Rough figures, taken from calculations and perturbed at random.

In the approximate HSE06 + SOC description of CdS0.4375Se0.3125Te0.25/GaSb on GaSb(110), the VBO (CdS0.4375Se0.3125Te0.25 relative to GaSb) is about -1.29 eV.
[approximate HSE06 (Ansatz, on a learned potential's structure, coarse mesh)] The mean segregation energy ΔE_seg per point defect for the O-segregated Σ5(210) GB of Cu (2-fold cell, interstitial position 2) is about -1.28 eV.
Q: What is the approximate HSE06 3D migration barrier for scandium-vacancy-assisted migration of scandium-site gallium in Sc2O3 (Ia-3, bixbyite, -3 charge state)? A: about 2.0 eV.
What does approximate HSE06 give for the metastable transition level (3+/4+) above E_v of oxygen-site sulfur adjacent to gallium-site silicon in monoclinic Ga2O3? 0.4 eV.
In this work, the interface segregation energy E_seg with respect to bulk Ge for Bi in place of Ge or Si at the interface of Ge on Si(110) (1.59×10¹⁴ per cm²) at the approximate r2SCAN level is about 0.03 eV.
The short answer is that the approximate r2SCAN rigid work of separation for Mo3Rh on amorphous ZrO2 (remark: a learned potential made the glass) is 2.7 J/m2.
Modelling an arsenic antisite on the gallium site adjacent to gallium-site tin in GaAs with approximate HSE06, one finds that the pairing energy for neutral pair from neutral constituents (positive means attraction) is -0.5 eV.
For the Σ11(332) boundary of rhodium with C solute in interstice 1, the approximate r²SCAN (Ansatz, on a learned potential's structure, mesh ang: 32) mean segregation energy ΔE_seg per point defect is -0.3 eV.
The approximate r2SCAN data give the 3D migration barrier for interstitial molybdenum diffusion in AlAs (neutral) (remark: At the highest saddle the closed shell isn't the lowest electronic state; If the spin changes on the way, to 4 unpaired electrons, the barrier in r2SCAN could be as low as 2.25 eV; If the spin changes on the way, to 4 unpaired electrons, the barrier in HSE06 could be as low as 2.22 eV; If the spin changes on the way, to 2 unpaired electrons, the barrier in r2SCAN in the smaller cell could be as low as 2.72 eV) as 3.4 eV.
With approximate PBE0, the triple acceptor level (3-/2-) above E_v for hafnium-site lanthanum adjacent to the oxygen vacancy in HfZrO4 (Pc, alloy in an ordered configuration) is about 6.0 eV.
In the case of carbon-site phosphorus adjacent to silicon-site titanium in 4H-SiC (remark: at or just beyond a band edge in HSE06), the acceptor level (1-/0) above E_v from approximate r2SCAN is about 3.00 eV.
This section concerns silicon-vacancy-assisted migration of silicon-site boron in SiC (P63mc, 4H, neutral, unpaired electrons: 1), whose max. E_TS over solute jumps in approximate HSE06 is 6.41 eV.
